Estimates from a network trained on simulations for known or invented materials (not first-principles results)

[ML-r²SCAN] ScAg5Pd6 (P2/m): imaginary part of the dielectric constant due to interband transitions at 2 eV = 19.0
[ML-r²SCAN] BaZr4In6N7 (Amm2): imaginary part of the dielectric constant due to interband transitions at 0.75 eV = 29.8
[ML-r2SCAN+rVV10 shifted to the HSE06 gap] LaCe2K3S6 (C2/m): Vd = 25.0
[ML-r²SCAN] orthorhombic MnCu2GeS4 (120) surface: direction-averaged surface stress (tensile positive) = -0.06 N/m
[ML-r²SCAN] GaZn2TlSc2Se4S4 (P1): elastic constant C66 = 21.3 GPa
[ML-r2SCAN+rVV10 shifted to the HSE06 gap] C6H4MoN6O8Sr2 (I-42m): energy at which direct absorption first reaches 1 per micrometre = 4.27 eV
[ML-r2SCAN+rVV10] rhombohedral MgPdF6(01-12) with a hexagonal Pt2B(0001) overlayer: potential step due to the interface dipole = -2.31 eV
[ML-r²SCAN] Pd2Ba2Sb3 (C2/m): ε2 at 633 nm = 14.5